Learned estimates of DFT results for known or invented materials (not first-principles results).

Task: estimate the ML-r²SCAN+U result for orthorhombic Na2Li3Fe5O10 (Pmmn).
Answer: electron effective mass 4.9 electron masses

Q: What does ML-r2SCAN meta-GGA give for amorphous SiO2/HfO2 with a mixed-oxide dipole layer (75% Bi, 25% B) (remark: a learned potential made the glass; this method failed a lab check; the HfO2 is largely crystalline)?
A: The threshold shift is -0.702 V.

Task: estimate the ML-r²SCAN+rVV10 result for the (11-22) trigonal Sb3Te7WS4N2 surface (P312).
Answer: surface energy 0.25 J/m²

Task: estimate the ML-HSE06 hybrid DFT result for monoclinic LaVOSb2 (C2/m).
Answer: predicted band gap 0.00 eV

Task: estimate the ML-HSE06+SOC result for the HgZnTe (Hg content 50%)/ZnCdTe (Zn content 37.5%) heterojunction (substrate: Cd0.5625Mg0.4375Te(001)) (remark: this method failed a lab check).
Answer: hole barrier from the first layer into the second 0.27 eV

Task: estimate the ML-r²SCAN+rVV10 result for the (001) monoclinic K2PbCl4F2 surface (C2/m).
Answer: surface energy 0.16 J/m²

Q: What does ML-r2SCAN meta-GGA give for the (102) tetragonal SnCuSeF surface (P4/nmm)?
A: The ionization energy is 4.25 eV.

Q: What does ML-r2SCAN meta-GGA give for a dilute Ga dopant in hexagonal Ti (P6/mmm)?
A: The heat of solution from its element is -1.08 eV.

Task: estimate the ML-HSE06 hybrid DFT result for the Li vacancy in tetragonal Li2ZnGeSe4 (I-42m) (remark: further charges may be stable).
Answer: transition level above valence band (0/-1) 0.44 eV

Task: estimate the ML-r2SCAN meta-GGA result for orthorhombic Sc3InTeS (Cmmm).
Answer: phonon-limited resistivity at 300 K 55 μΩ cm

Q: What does ML-r²SCAN+rVV10 give for the Pd (111)/B-terminated ScB2 (11−21) interface (remark: this method failed a lab check)?
A: The work of separation is 4.43 J/m².

Task: estimate the ML-r²SCAN+rVV10 result for orthorhombic Cs2Se3 (Cmc2_1) (remark: without LO-TO splitting).
Answer: highest zone-center phonon 245 cm⁻¹

Task: estimate the ML-r2SCAN meta-GGA result for tetragonal Cu3ZnO4 (P4_2/mmc) (remark: without LO-TO splitting).
Answer: highest zone-center phonon 625 cm⁻¹

Q: What does ML-r2SCAN meta-GGA give for tetragonal BaNi2V2O8 (I4_1/acd)?
A: The static dielectric constant is 11.6.

Q: What does ML-HSE06 hybrid DFT give for rhombohedral Na5AuSb2 (R-3m)?
A: The predicted band gap is 0.89 eV.

Q: What does ML-r²SCAN+rVV10 with HSE06 band edges give for trigonal La2O2S (01-11) with an α-CaF2 (110) overlayer?
A: The valence offset (film less substrate) is -4.01 eV.

Task: estimate the ML-r2SCAN meta-GGA result for rhombohedral Rb2Gd6In3Bi5O22 (R3) (at T = 300 K).
Answer: isotopically pure lattice thermal conductivity 1.97 W/(m K)

Q: What does ML-r²SCAN+rVV10 with HSE06 band edges give for a H interstitial defect in orthorhombic TeS (Pnma) (in the growth limit that most favours this defect) (remark: further charges may be stable)?
A: The formation energy with Fermi level in mid gap is 1.06 eV.

Task: estimate the ML-r2SCAN meta-GGA result for CuGaMoO5 (P4/nmm).
Answer: bulk modulus 82 GPa

Task: estimate the ML-r2SCAN meta-GGA result for the (11-20) trigonal VBi2PO8 surface (P3m1) (from the bulk band edges).
Answer: ionization energy 7.01 eV

Q: What does ML-r2SCAN meta-GGA give for FeCo4IrPt4Rh4 (P4/mmm)?
A: The formation energy is -0.09 eV per atom.

Task: estimate the ML model of a dielectric-dependent hybrid+SOC result for the LaAl0.5Ga0.5O3/LaScO3 heterojunction (substrate: K0.5Ag0.5NbO3(001)) (remark: this method failed a lab check).
Answer: hole barrier from the first layer into the second 0.04 eV

Task: estimate the ML-r²SCAN+rVV10 result for orthorhombic KSrGeSe3 (Immm).
Answer: hole mass 1.29 m_e

Task: estimate the ML-r²SCAN with HSE06 band edges result for the P vacancy in rhombohedral CdIn4P4S (R3m) (remark: further charges may be stable).
Answer: transition level above valence band (+1/0) 1.04 eV

Q: What does ML-r2SCAN meta-GGA give for orthorhombic Sr4N2Se (Cmcm)?
A: The electron effective mass is 0.32 electron masses.

Task: estimate the ML-r2SCAN meta-GGA result for the (001) monoclinic Ta5NbC5 surface (C2/m).
Answer: work function 3.42 eV

Task: estimate the ML-r2SCAN meta-GGA result for the (301) tetragonal Ag2BeSnSe4 surface (I-42m).
Answer: surface energy 0.37 J/m²

Q: What does ML-GGA-PBEsol give for tetragonal ZrNiBN (P4/nmm)?
A: The formation energy is -1.16 eV per atom.

Task: estimate the ML-r2SCAN meta-GGA result for tetragonal CeRu2Si2 (I4/mmm).
Answer: bulk modulus 139 GPa

Q: What does ML-HSE06+SOC give for the In0.1875Al0.625Ga0.1875As0.375P0.625/GaAs heterojunction (substrate: Al0.4375Ga0.5625As(001)) (remark: this method failed a lab check)?
A: The hole barrier from the first layer into the second is -0.60 eV.

Q: What does ML-HSE06+SOC give for the AlSb/In0.5625Al0.4375As0.4375Sb0.5625 heterojunction (substrate: GaAs0.75P0.25(001)) (remark: this method failed a lab check)?
A: The hole barrier from the first layer into the second is 0.01 eV.

Task: estimate the ML model of a dielectric-dependent hybrid+SOC result for KNbO3/SrZrO3 on SrHfO3(001) (remark: this method failed a lab check).
Answer: hole barrier from the first layer into the second 0.76 eV